Machine-learning estimates, not calculations

the SrF₂(111)/B(011̄2) interface was studied in estimated r2SCAN+rVV10, where its work of separation W_sep equals 1.24 J/m2.